Machine-learning estimates, not calculations

[estimated HSE06] anatase TiO2 in I41/amd, substitutional K on the Ti site in the first coordination shell of In at a site normally held by Ti (remark: shallow levels aren't counted): transition level above valence band (-2/-4) = 1.91 eV